{"compound": "BeGa₂SnP₄ (beryllium gallium tin phosphide)", "space_group": "I-42m, #121", "method": "ML-r2SCAN+rVV10", "predicted energy band gap [eV]": 1.37}